Output of a DFT surrogate for possibly hypothetical materials.

Calculations on BaMgPF (space group P4/nmm) with ML-r²SCAN (remark: without LO-TO splitting) yield a highest Γ-point phonon frequency of 357 1/cm.
Calculations on Na2PbO3 (space group C2/m) with ML-r²SCAN (remark: without LO-TO splitting) yield a highest Γ-point phonon frequency of 499 1/cm.
With ML-r²SCAN, we obtain for Er2As3Rh2 (space group Fm-3m) (remark: without LO-TO splitting) a highest Γ-point phonon frequency of 240 1/cm.
Calculations on V4Cr2OF17 (space group P-31m) with ML-r2SCAN+U (remark: without LO-TO splitting) yield a highest Γ-point phonon frequency of 686 1/cm.
Calculations on BaMn2P2 (space group I4/mmm) with ML-r²SCAN (remark: without LO-TO splitting) yield a highest Γ-point phonon frequency of 308 1/cm.
With ML-r²SCAN, we obtain for Na4Al3Ge3O12Cl (space group P-43n) (remark: without LO-TO splitting) a highest Γ-point phonon frequency of 935 1/cm.
Calculations on Cs4GeTe4 (space group P42/nmc) with ML-r2SCAN+rVV10 (remark: without LO-TO splitting) yield a highest Γ-point phonon frequency of 213 1/cm.
With ML-r²SCAN, we obtain for CuPd2F6 (space group P-1) (remark: without LO-TO splitting) a highest Γ-point phonon frequency of 526 1/cm.
Calculations on Zr5Pb3Se (space group P63/mcm) with ML-r²SCAN (remark: without LO-TO splitting) yield a highest Γ-point phonon frequency of 252 1/cm.
Calculations on KAuH2F8 (space group C2/m) with ML-r²SCAN (remark: without LO-TO splitting) yield a highest Γ-point phonon frequency of 2407 1/cm.
Calculations on CaAl2GeO6 (space group C2/c) with ML-r²SCAN (remark: without LO-TO splitting) yield a highest Γ-point phonon frequency of 942 1/cm.
With ML-r2SCAN+rVV10, we obtain for Te2SO7 (space group Ima2) (remark: without LO-TO splitting) a highest Γ-point phonon frequency of 1160 1/cm.